Machine-learning estimates, not calculations

crystal & symmetry & system & method & remark & -1/-3 ionization level above the VBM [eV] \\
\hline
polar orthorhombic HfO2 & Pca21 & nearest-neighbour configuration of the N interstitial and the Be_i defect & ML-predicted HSE06 & shallow levels aren't counted & 5.61 \\